# A fitted model's guesses for possibly hypothetical materials

| compound | method | remark | threshold voltage shift ΔVth [V] |
|---|---|---|---|
| amorphous SiO2/HfO2 with an oxide layer of 50% Al and 50% Yb | ML-DFT (r2SCAN) | a learned potential made the glass; this method failed a lab check; the HfO2 is largely crystalline | -0.084 |
| SiO2/HfO2 (amorphous, oxide dipole layer with Al/P = 50/50) | ML-DFT (r2SCAN) | a learned potential made the glass; this method failed a lab check; the HfO2 is largely crystalline | -0.103 |
| SiO2/HfO2 (amorphous, oxide dipole layer with Th/Pa = 75/25) | ML-DFT (r2SCAN) | a learned potential made the glass; this method failed a lab check; the HfO2 is largely crystalline | -0.305 |
| SiO2/HfO2 (amorphous, oxide dipole layer with Rb/Ce = 75/25) | ML-DFT (r2SCAN) | a learned potential made the glass; this method failed a lab check; the HfO2 is largely crystalline | -1.559 |
| SiO2/HfO2 (amorphous, oxide dipole layer with Mg/Sn = 50/50) | ML-DFT (r2SCAN) | a learned potential made the glass; this method failed a lab check; the HfO2 is largely crystalline | -0.164 |
| SiO2/HfO2 (amorphous, oxide dipole layer with In/Th = 50/50) | ML-DFT (r2SCAN) | a learned potential made the glass; this method failed a lab check; the HfO2 is largely crystalline | -0.214 |
| SiO2/HfO2 (amorphous, oxide dipole layer with Ce/La = 50/50) | ML-DFT (r2SCAN) | a learned potential made the glass; this method failed a lab check; the HfO2 is largely crystalline | -0.541 |
| SiO2/HfO2 (amorphous, dipole layer: Tm oxide) | ML-DFT (r2SCAN) | a learned potential made the glass; this method failed a lab check; the HfO2 is largely crystalline | -0.244 |
| SiO2/HfO2 (amorphous, dipole layer: Ta oxide) | ML-DFT (r2SCAN) | a learned potential made the glass; this method failed a lab check; the HfO2 is largely crystalline | -0.220 |
| SiO2/HfO2 (amorphous, oxide dipole layer with Ag/Zr = 50/50, Ag + Zr dose: 10.9×10¹⁴ atoms/cm²) | ML-DFT (r2SCAN) | a learned potential made the glass; this method failed a lab check; the HfO2 is largely crystalline | -0.677 |
| SiO2/HfO2 (amorphous, oxide dipole layer with Sc/U = 75/25) | ML-DFT (r2SCAN) | a learned potential made the glass; this method failed a lab check; the HfO2 is largely crystalline | -0.141 |
| SiO2/HfO2 (amorphous, oxide dipole layer with La/Sn = 75/25) | ML-DFT (r2SCAN) | a learned potential made the glass; this method failed a lab check; the HfO2 is largely crystalline | -0.525 |
| amorphous SiO2/HfO2 with an oxide layer of 75% Li and 25% Eu | ML-DFT (r2SCAN) | a learned potential made the glass; this method failed a lab check; the HfO2 is largely crystalline | -0.770 |
| SiO2/HfO2 (amorphous, oxide dipole layer with B/Pm = 75/25) | ML-DFT (r2SCAN) | a learned potential made the glass; this method failed a lab check; the HfO2 is largely crystalline | -0.295 |
| amorphous SiO2/HfO2 with an oxide layer of 75% Rb and 25% Sr | ML-DFT (r2SCAN) | a learned potential made the glass; this method failed a lab check; the HfO2 is largely crystalline | -2.014 |
| SiO2/HfO2 (amorphous, oxide dipole layer with Cs/Ca = 75/25) | ML-DFT (r2SCAN) | a learned potential made the glass; this method failed a lab check; the HfO2 is largely crystalline | -1.981 |
| amorphous SiO2/HfO2 with an oxide layer of Tb, at 3.6×10¹⁴ cations/cm² | ML-DFT (r2SCAN) | a learned potential made the glass; this method failed a lab check; the HfO2 is largely crystalline | -0.410 |
| a-SiO2/a-HfO2 interface with HoO_x interlayer (Ho dose 10.9×10¹⁴ cm⁻²) | ML-DFT (r2SCAN) | a learned potential made the glass; this method failed a lab check; the HfO2 is largely crystalline | -0.340 |
| SiO2/HfO2 (amorphous, oxide dipole layer with Li/Ho = 50/50) | ML-DFT (r2SCAN) | a learned potential made the glass; this method failed a lab check; the HfO2 is largely crystalline | -0.658 |
| amorphous SiO2/HfO2 with an oxide layer of 75% Ho and 25% Al | ML-DFT (r2SCAN) | a learned potential made the glass; this method failed a lab check; the HfO2 is largely crystalline | -0.263 |
| SiO2/HfO2 (amorphous, oxide dipole layer with Dy/Tb = 75/25) | ML-DFT (r2SCAN) | a learned potential made the glass; this method failed a lab check; the HfO2 is largely crystalline | -0.394 |
| SiO2/HfO2 (amorphous, oxide dipole layer with Sn/Al = 75/25) | ML-DFT (r2SCAN) | a learned potential made the glass; this method failed a lab check; the HfO2 is largely crystalline | 0.023 |
| SiO2/HfO2 (amorphous, oxide dipole layer with Cs/La = 75/25) | ML-DFT (r2SCAN) | a learned potential made the glass; this method failed a lab check; the HfO2 is largely crystalline | -1.866 |
| SiO2/HfO2 (amorphous, oxide dipole layer with Gd/Ga = 75/25) | ML-DFT (r2SCAN) | a learned potential made the glass; this method failed a lab check; the HfO2 is largely crystalline | -0.345 |
| amorphous SiO2/HfO2 with an oxide layer of 50% Ga and 50% Ge | ML-DFT (r2SCAN) | a learned potential made the glass; this method failed a lab check; the HfO2 is largely crystalline | 0.069 |
| amorphous SiO2/HfO2 with an oxide layer of 75% In and 25% B | ML-DFT (r2SCAN) | a learned potential made the glass; this method failed a lab check; the HfO2 is largely crystalline | -0.133 |
| SiO2/HfO2 (amorphous, oxide dipole layer with Mg/Y = 50/50) | ML-DFT (r2SCAN) | a learned potential made the glass; this method failed a lab check; the HfO2 is largely crystalline | -0.371 |
| amorphous SiO2/HfO2 with an oxide layer of 50% Gd and 50% Y | ML-DFT (r2SCAN) | a learned potential made the glass; this method failed a lab check; the HfO2 is largely crystalline | -0.425 |
| SiO2/HfO2 (amorphous, oxide dipole layer with C/La = 75/25) | ML-DFT (r2SCAN) | a learned potential made the glass; this method failed a lab check; the HfO2 is largely crystalline | -0.660 |
| SiO2/HfO2 (amorphous, oxide dipole layer with P/Zr = 50/50, P + Zr dose: 10.9×10¹⁴ atoms/cm²) | ML-DFT (r2SCAN) | a learned potential made the glass; this method failed a lab check; the HfO2 is largely crystalline | -0.293 |
| amorphous SiO2/HfO2 with an oxide layer of 50% Mg and 50% W | ML-DFT (r2SCAN) | a learned potential made the glass; this method failed a lab check; the HfO2 is largely crystalline | -0.200 |